Within ML-DFT-r2SCAN, hexagonal Nb7InCo16Ni12 in No. 194 is found to have a reflectance (633 nm) of 62.3 %.

Within ML-DFT-r2SCAN, trigonal Ni2Al2Si in No. 156 is found to have a plasmonic quality −ε1/ε2 at 633 nm of 0.00.

Within ML-r2SCAN + SOC, monoclinic KTeOF5 in No. 4 is found to have a valence spin splitting of 0.22 meV.

orthorhombic Sr2AuCuSn4 in No. 38 was studied in ML-DFT-r2SCAN, where its permittivity at 633 nm (ε2) equals 15.2.

Within ML-DFT-r2SCAN, CeSiSnIr2 in C2 is found to have an elastic constant (C44) of 59.0 GPa.

Within ML-DFT-r2SCAN, the neutral Ge vacancy (V_Ge) in hexagonal zirconium monogermanide (ZrGe) in No. 187 is found to have a change of the net moment by a vacancy of 0.002 μB.

monoclinic ScS2 in No. 15 was studied in ML-DFT-r2SCAN, where its vibrational free energy (50 K) equals 42.4 meV/atom.

UGe in Cmcm was studied in ML-DFT-r2SCAN, where its absorption of a small sphere in water (700 to 1350 nm) equals 5.20 μm²/μm³.

Within ML-DFT-r2SCAN, the (110) surface of Sr2CaBeTl4O6 in I-42d is found to have a tensile surface stress averaged over directions of 0.45 N/m.

Within ML-DFT-r2SCAN, tetragonal BaIrAl4Si2 in No. 123 is found to have an absorption of a small sphere in water (700 to 1350 nm) of 5.25 μm²/μm³.

Within ML-DFT-r2SCAN, monoclinic Sc2InPt3Pb3 in No. 15 is found to have a permittivity at 633 nm (ε2) of 26.3.

hexagonal ordered Ta0.5Nb0.5MoO6 in No. 187 was studied in ML-DFT-r2SCAN, where its hole polaron binding equals 323 meV.